Estimates for ideal, clean interfaces

{"compound": "Ti(0001)/FeCo(110) interface", "method": "ML-r²SCAN+rVV10", "work of separation [J/m^2]": 5.42}
{"compound": "Mg(0001)/ZrMo2(100) interface", "method": "ML-r²SCAN+rVV10", "work of separation [J/m^2]": 2.41}
{"compound": "PdHg(101)/Mg2GeO4(111) interface", "method": "ML-r²SCAN+rVV10", "remark": "this method failed a lab check: work of separation", "work of separation [J/m^2]": 1.37}
{"compound": "P63/mmc Ti3Al(20-21) on F-43m AlAs(110)", "method": "ML-r²SCAN+rVV10", "remark": "this method failed a lab check: work of separation", "work of separation [J/m^2]": 2.32}
{"compound": "Dy(0001)/NiB(111) interface", "method": "ML-r²SCAN+rVV10", "work of separation [J/m^2]": 3.73}
{"compound": "Nb5Te4(110)/Ag2F(10-10) interface", "method": "ML-r²SCAN+rVV10", "work of separation [J/m^2]": 1.06}
{"compound": "AlNbO4(110)/Zn2V2O7(021) interface", "method": "ML-r²SCAN+rVV10", "work of separation [J/m^2]": 1.17}
{"compound": "Rh(110)/tetragonal YSi2(101) interface", "method": "ML-r²SCAN+rVV10", "work of separation [J/m^2]": 5.36}
{"compound": "Pm-3m ZrRu(110) on P4/mmm Ca3BN3(110)", "method": "ML-r²SCAN+rVV10", "remark": "this method failed a lab check: work of separation", "work of separation [J/m^2]": 1.8}
{"compound": "Fm-3m Ni(100) on Ibam SiS2(100)", "method": "ML-r²SCAN+rVV10", "remark": "this method failed a lab check: work of separation", "work of separation [J/m^2]": 1.81}
{"compound": "I4/m Hf5Te4(110) on P-421c Pd4Se(110)", "method": "ML-r²SCAN+rVV10", "work of separation [J/m^2]": 2.53}
{"compound": "KNbO3(100)/AgCuS(010) interface", "method": "ML-r²SCAN+rVV10", "work of separation [J/m^2]": 0.32}
{"compound": "Lu(10-10)/Sr2TiO4(001) interface", "method": "ML-r²SCAN+rVV10", "remark": "this method failed a lab check: work of separation", "work of separation [J/m^2]": 1.57}
{"compound": "Bi3Se4(0001)/NdRhO3(011) interface", "method": "ML-r²SCAN+rVV10", "remark": "this method failed a lab check: work of separation", "work of separation [J/m^2]": 1.25}
{"compound": "CrB4(100)/Er(10-10) interface", "method": "ML-r²SCAN+rVV10", "work of separation [J/m^2]": 4.78}
{"compound": "Pm-3m BaMoO3(111) on Fm-3m Ag(110)", "method": "ML-r²SCAN+rVV10", "work of separation [J/m^2]": 1.82}